Output of a DFT surrogate for known or invented materials (not first-principles results).

* Ti$_4$PdC$_3$ (P6$_3$/mmc): ML-r²SCAN (remark: without LO-TO splitting) top optical phonon 674 cm-1
* SrBeSbH (P3m1): ML-r²SCAN (remark: without LO-TO splitting) top optical phonon 1549 cm-1
* Ca2Mn2Si4AsO14 (C2/c): ML-r2SCAN+U (remark: without LO-TO splitting) top optical phonon 1072 cm-1
* BaIn4Te7 (P4/mbm): ML-r2SCAN+rVV10 (remark: without LO-TO splitting) top optical phonon 201 cm-1
* La$_{14}$SiGeN$_{10}$ (Cmcm): ML-r²SCAN (remark: without LO-TO splitting) top optical phonon 466 cm-1
* Tl$_2$SeO$_3$ (thallium selenite) (P-3m1): ML-r²SCAN (remark: without LO-TO splitting) top optical phonon 764 cm-1
* Tl$_4$V$_2$O$_7$ (thallium pyrovanadate) (P-3m1): ML-HSE (remark: without LO-TO splitting) top optical phonon 918 cm-1
* SmBi$_2$O$_4$Cl (P4/mmm): ML-r²SCAN (remark: without LO-TO splitting) top optical phonon 531 cm-1